Surrogate-model predictions for materials that may not exist (not first-principles results):

ML-r²SCAN+rVV10 run on Pb2ZrTiO6(110) [perovskite (100)] with a PdSe(100) overlayer (remark: this method failed a lab check) finished: separation work = 0.7 J/m²
ML-r²SCAN+rVV10 run on Ba2C [Fd-3m] finished: E_f = 0.1 eV per atom
ML-r²SCAN+rVV10 with HSE06 band edges run on F-43m ScPtSb(100) on I4/mmm Ba2ZnN2(001) finished: valence band offset E_v(ScPtSb) − E_v(Ba2ZnN2) = 0.7 eV
ML-PBEsol run on V2Fe6Co [I4/mmm] finished: resistivity ρ at 300 K = 18 μΩ cm
ML-r2SCAN run on ZnGa12Al7 [R-3] finished: plasma energy = 6.6 eV
ML-HSE06 run on AuSb5S8 [P-4m2] finished: ε_∞ = 10
ML-r²SCAN with HSE06's shift run on a-(SiO2)0.864(Sc2O3)0.136 (remark: a learned potential made the glass; this method failed a lab check) finished: estimated optical gap E_opt from Tauc extrapolation = 6.3 eV
ML-r2SCAN run on ScNi4In4 [P6_3/mmc] finished: resistivity ρ at 300 K = 14 μΩ cm
ML-r²SCAN+rVV10 run on Cu(111) with a SrP(10-10) overlayer (remark: this method failed a lab check) finished: separation work = 1.9 J/m²
ML-r²SCAN+rVV10 run on Pb5H11N2O5P [P-1] finished: average electron effective mass = 0.6 m_0
ML-r²SCAN+rVV10 with HSE06 band edges run on CsPbCl3(100) covered by Ti4O5(101) (remark: this method failed a lab check) finished: electron barrier height = 0.4 eV
ML-r2SCAN run on (0001)-oriented Y23Ir20 surface [P-3m1] finished: r²SCAN ΔE_ads(F) = -2.5 eV
ML-r2SCAN run on (100)-oriented HfFeRh2 surface [Fm-3m] finished: work function φ = 4.0 eV
ML-PBEsol run on RuSi3 [P1] finished: E_f = -0.4 eV per atom
ML-r2SCAN run on Zr3LaN4 [R3m], La and Zr on each other's sites, charge: 0 finished: energy required to interchange two atoms on nearby lattice sites = 0.4 eV
ML-r²SCAN+rVV10 with HSE06 band edges run on Mg3BN3(10-10) covered by NiGe(011) (remark: this method failed a lab check) finished: electron barrier height = 0.9 eV
ML-HSE06 with spin–orbit coupling run on In0.625Ga0.375P0.1875Sb0.8125/In0.6875Al0.3125As0.875Sb0.125 on In0.125Al0.875Sb(001) (remark: this method failed a lab check) finished: conduction band offset E_c(In0.6875Al0.3125As0.875Sb0.125) − E_c(In0.625Ga0.375P0.1875Sb0.8125) = -0.2 eV
ML-r²SCAN+rVV10 run on (21-34)-oriented Ga8CuAgAs6S4 surface [R-3] finished: ionization energy = 5.2 eV
ML-r²SCAN+rVV10 with HSE06 band edges run on Pbam Y4C5(010) on R-3m KTbS2(10-14) (remark: this method failed a lab check; 4f levels left out) finished: electron barrier height = 0.5 eV
ML-r2SCAN run on SrMgO2 [P31c] finished: average linear thermal expansivity at T = 300 K = 9 ppm/K
ML-r2SCAN run on Hf10Sc15MnAs6P5 [I422] finished: shear modulus μ = 72 GPa
ML-r²SCAN+rVV10 run on BeSe(110) with a SiC(110) (F-43m) overlayer (remark: this method failed a lab check) finished: separation work = 1.4 J/m²
ML-HSE06 with spin–orbit coupling run on AlSb0.8125As0.1875–In0.3125Al0.6875As0.6875P0.3125 heterointerface (substrate: In0.25Al0.75As(001)) (remark: this method failed a lab check) finished: valence band offset E_v(AlAs0.1875Sb0.8125) − E_v(In0.3125Al0.6875As0.6875P0.3125) = 0.9 eV
ML-r2SCAN run on SrPd4Rh8 [I4/mmm] finished: bulk elastic modulus = 178 GPa
ML-HSE06 run on ZnGaAsTe [R3m], As_Te defect (remark: further charges may be stable) finished: trap level E_t − E_v (0/1−) = 0.0 eV
ML-r2SCAN run on VRu3 [Pm-3m], Vac_Ru[0] defect, μ_Ru at the Ru-rich limit finished: E_f = 2.4 eV
ML-r²SCANh run on Rb6AlAs3 [P21/m] (remark: without LO-TO splitting) finished: ω_max(Γ) = 382 cm-1
ML-HSE06 with spin–orbit coupling run on GaSb0.75As0.25–InP0.875As0.125 heterointerface (substrate: In0.625Al0.375As(001)) (remark: this method failed a lab check) finished: valence band offset E_v(GaAs0.25Sb0.75) − E_v(InAs0.125P0.875) = 0.9 eV
ML-r²SCAN+rVV10 run on MgMn2Sb2 [P-3m1] finished: hole effective mass = 0.5 m_0
ML-r2SCAN run on (041)-oriented Sr5Rh2Al4 surface [Pbam] finished: E_surf = 0.7 J/m²
ML-r2SCAN run on C18H28Br2O2 [P-1], at 300 kelvin finished: monoisotopic lattice thermal conductivity = 1.4 W/mK
ML-r²SCAN+rVV10 run on Ba2SbCl [Pnma] finished: hole effective mass = 1.4 m_0